Neural-network predictions for known or invented materials.

amorphous Ge14As48Te7S31 by ML-r²SCAN+D3 (remark: a learned potential made the glass) → formation energy per atom 0.0 eV/atom
amorphous Si10As15Te42Se33 by ML-r²SCAN+D3 (remark: a learned potential made the glass) → formation energy per atom 0.0 eV/atom
amorphous (SiO2)0.582(Ta2O5)0.291(La2O3)0.128 by ML-r2SCAN (remark: a learned potential made the glass) → formation energy per atom -3.1 eV/atom
amorphous Ge8As30Sb15Te33Se14 by ML-r²SCAN+D3 (remark: a learned potential made the glass) → formation energy per atom 0.0 eV/atom